Learned estimates of DFT results for possibly hypothetical materials (not calculations):

When amorphous Si24.2Sr7.5Ti2.9Ta1.1O64.3 is calculated with ML-r2SCAN (remark: a learned potential made the glass), the predicted electronic gap counting tail states is 3.4 eV. When amorphous germanium-silicon-antimony-selenium (6 at.% Ge, 10 at.% Si, 6 at.% Sb and 78 at.% Se) is calculated with ML-r²SCAN+D3 (remark: a learned potential made the glass), the predicted energy gap excluding band tails is 1.7 eV. When amorphous S54Sr43Ta3 oxide is calculated with ML-HSE06 (remark: a learned potential made the glass), the predicted electronic gap counting tail states is 5.3 eV. When amorphous Se15As12Te73 is calculated with ML-HSE06 (remark: a learned potential made the glass), the predicted energy gap excluding band tails is 1.2 eV. We ran ML-r2SCAN on amorphous Mg20.6Si14.2Sr8.2O57.1 (remark: a learned potential made the glass) and found that its predicted electronic gap counting tail states is 4.1 eV. We ran ML-r2SCAN on amorphous Al74Se14Sc12 oxide (remark: a learned potential made the glass) and found that its predicted electronic gap counting tail states is 3.8 eV. When amorphous Si19Al11.3Y6.5La3.6O38.1N21.4 is calculated with ML-HSE06 (remark: a learned potential made the glass), the predicted electronic gap counting tail states is 4.3 eV. When amorphous Ru72Ga28 oxynitride with 27% N is calculated with ML-r2SCAN (remark: a learned potential made the glass), the predicted electronic gap counting tail states is 2.0 eV. When amorphous Sr25.2Si11.3Ti3.8Al1.7O58 is calculated with ML-r2SCAN (remark: a learned potential made the glass), the predicted electronic gap counting tail states is 3.7 eV. We ran ML-r²SCAN+D3 on amorphous antimony-tellurium-sulfur (25 at.% Sb, 46 at.% Te and 29 at.% S) (remark: a learned potential made the glass) and found that its predicted energy gap excluding band tails is 1.0 eV. When amorphous As22S78 is calculated with ML-r²SCAN+D3 (remark: a learned potential made the glass), the predicted energy gap excluding band tails is 2.2 eV. We ran ML-r2SCAN on amorphous Si14.2Al12.8Ta9.5O47.6N15.9 (remark: a learned potential made the glass) and found that its predicted electronic gap counting tail states is 2.8 eV.